ML-r2SCAN gives the Fe-Sn compound Fe13Sn2 (P-1, No. 2) a ħω_p of 4.27 eV.
ML-r2SCAN+rVV10 gives the Ca-Bi compound Ca3Bi4 (C2/m, No. 12) a ħω_p of 2.98 eV.